These calculated values have been blurred a little, so none is exact

| Crystal | Space group | System | Theory | Remark | Result |
|---|---|---|---|---|---|
| A-type La<sub>2</sub>O<sub>3</sub> | - | strontium atom occupying a lanthanum lattice site neighboring a zirconium atom occupying a lanthanum lattice site | approximate HSE06 hybrid DFT | the host may rearrange around Sr_La–Zr_La(-1) | (-/0) level's depth below the conduction band minimum 0.35 eV |
| baddeleyite (ZrO<sub>2</sub>) | - | gallium atom occupying a zirconium lattice site neighboring a germanium atom occupying a zirconium lattice site | approximate HSE06 hybrid DFT | the host may rearrange around Ga_Zr–Ge_Zr(+1); the host may rearrange around Ga_Zr–Ge_Zr(+2) | (+/2+) level's depth below the conduction band minimum 4.94 eV |
| α-Al<sub>2</sub>O<sub>3</sub> | R-3c | carbon atom occupying an oxygen lattice site neighboring a calcium atom occupying an aluminum lattice site | approximate HSE06 hybrid DFT | - | (-/+) level's depth below the conduction band minimum 3.94 eV |
| baddeleyite-type HfO<sub>2</sub> | - | tungsten atom occupying a hafnium lattice site | approximate HSE06 hybrid DFT | - | (0/+) level's depth below the conduction band minimum 1.8 eV |